Surrogate-model predictions

rock-salt TiC, vacancy-mediated vanadium diffusion on the carbon sublattice; ML-predicted DFT (r2SCAN); migration barrier: 4.57 eV
β-Si3N4, Ba_Si substitutional defect directly beside the C_Si substitutional defect; estimated HSE06 (remark: shallow levels aren't counted); -1/-2 thermodynamic level (from VBM): 2.6 eV
SiC [F-43m], Hf substituting Si and migrating via a Si vacancy, q = 0, 3C; surrogate r2SCAN; migration energy: 5.19 eV
C [Fd-3m], Te_C substitutional defect adjacent to N substituting for C; ML-predicted HSE06; association energy for N_C(-1) + Te_C(0) → N_C–Te_C(-1): 2.86 eV
β-Ga2O3, N interstitial in the first coordination shell of the C-on-O substitution; ML-estimated HSE06 (remark: shallow levels aren't counted); CBM-referenced depth of ε(+3/+1): 1.61 eV
bixbyite In2O3, vacancy left by a missing O atom immediately neighbouring the Se_O substitutional defect; ML-predicted HSE06 (remark: shallow levels aren't counted); transition level above valence band (+4/+2): 0.72 eV
HfO2 [Pca21], substitutional W on the Hf sublattice paired with a missing O atom; ML-predicted HSE06 (remark: shallow levels aren't counted); energy of the -2/-3 transition above the valence band top: 5.03 eV
wurtzite AlN, Cl at a site normally held by N immediately neighbouring a single Sn atom replacing Al; ML-predicted HSE06; complex binding energy with E_F at the conduction band's bottom: 1.47 eV